Estimates, from a fitted model

Columns: ML-estimated band gap energy [electron-volts]; ML-estimated melting temperature [kelvins]; ML-estimated shear modulus [GPa]; ML-estimated volume per atom V₀ [Å³]
SnBa4As4: 0.69, 1460, 20.9, 33.7
FeS2O7: 3.4, 861, 28.3, 12.60
Ag2NiSi3Te8: 0.57, 849, 12.3, 27.8
La2.48Ca0.52OsO7: 1.1, 1968, 56, 13.58
Cd3Ho2(PSe4)4: 2.0, 1041, 14.8, 26.0
Cr3Rb2Se3O16: 1.9, 1016, 22.6, 14.88
Cs4Sn3CdI12: 1.5, 746, 7.7, 45.0
SrMnSnS4: 2.0, 1280, 19.7, 24.9
BiVTa2N6: 1.1, 1673, 79, 12.64
CaZrN1.7C0.3: 1.5, 2278, 98, 14.01
PrAl3(LaO3)4: 5.7, 2138, 88, 12.31
MnMg3Si3O11: 3.2, 1625, 65, 11.19
Bi2SCl2O11: 4.4, 686, 16.2, 14.97
Cu0.5Ni0.5FePbTe3: 0.28, 965, 17.9, 25.3
Hg3C2N4I2 [Pca21]: 2.9, 562, 9.3, 22.5
PbTe0.8S0.2O3: 3.5, 1060, 18.5, 16.36
Ge0.07TePb0.93: 0.30, 1134, 23.3, 32.8
KEuGeS3: 2.1, 1175, 16.9, 26.3
Cs0.1K0.9S2Sb: 2.0, 800, 9.2, 29.0
GaAs0.9Bi0.1: 0.8, 1236, 42.5, 23.4
Ba0.83Ni0.17S: 1.9, 1755, 24.2, 28.3
BiFe2CsO5: 1.9, 1356, 33.3, 15.89
TaNa2AgSe4: 2.3, 884, 5.9, 29.2
Sr2CClO3: 5.3, 1525, 23.6, 17.21